Estimated by a model fitted to DFT

Task: estimate the ML-estimated r2SCAN+rVV10 result for NiAl(110) on top of BeO(11−20) (remark: this method failed a lab check: a work of adhesion's change between two substrates).
Answer: ideal work of separation (W_sep) 0.5 J m-2

Q: What does ML-estimated r2SCAN+rVV10 give for a Nb2GaC(0001)/IrGe4(0001) stack?
A: The separation work is 4.12 J m-2.

Task: estimate the ML-estimated r2SCAN+rVV10 result for a V3S(110)/Hf2Si(001) stack.
Answer: separation work 3.53 J m-2

Q: What does ML-estimated r2SCAN+rVV10 give for a TiSi2(010) (Cmcm)/Ta2O5(111) stack (remark: this method failed a lab check: work of separation)?
A: The separation work is 1.86 J m-2.

Task: estimate the ML-estimated r2SCAN+rVV10 result for a CaHI(001)/cubic GaN(110) stack.
Answer: separation work 0.28 J m-2

Q: What does ML-estimated r2SCAN+rVV10 give for a LiGa(111)/NaCl(100) stack (remark: this method failed a lab check: work of separation)?
A: The separation work is 0.4 J m-2.

Task: estimate the ML-estimated r2SCAN+rVV10 result for a Ca(110)/Pd5B2(100) stack.
Answer: separation work 2.64 J m-2

Q: What does ML-estimated r2SCAN+rVV10 give for a hexagonal NbN(10-10)/orthorhombic perovskite BaTiO3(010) stack (remark: this method failed a lab check: work of separation)?
A: The separation work is 1.07 J m-2.

Q: What does ML-estimated r2SCAN+rVV10 give for Cu(111) on top of Sc-terminated ScB2(11−21) (remark: this method has passed no lab check, and failed one on pairs that react)?
A: The ideal work of separation (W_sep) is 2.43 J m-2.

Q: What does ML-estimated r2SCAN+rVV10 give for I41md TaP(101) on P63/mmc Er(0001)?
A: The separation work is 3.96 J m-2.

Task: estimate the ML-estimated r2SCAN+rVV10 result for a rhombohedral LaAlO3(10-14)/cubic GaN(110) stack.
Answer: separation work 2.44 J m-2

Q: What does ML-estimated r2SCAN+rVV10 give for a Cu(111)/Ta(111) stack?
A: The separation work is 3.56 J m-2.

Q: What does ML-estimated r2SCAN+rVV10 give for a trigonal GeO2(01-11)/BeSiN2(010) stack?
A: The separation work is 1.56 J m-2.

Task: estimate the ML-estimated r2SCAN+rVV10 result for a BiO2(11-1)/CaO(100) stack.
Answer: separation work 0.84 J m-2

Task: estimate the ML-estimated r2SCAN+rVV10 result for a NiSi2(111)/CaSc2O4(001) stack (remark: this method failed a lab check: work of separation).
Answer: separation work 1.44 J m-2

Task: estimate the ML-estimated r2SCAN+rVV10 result for an Ir(100)/Pt3Te4(0001) stack.
Answer: separation work 2.52 J m-2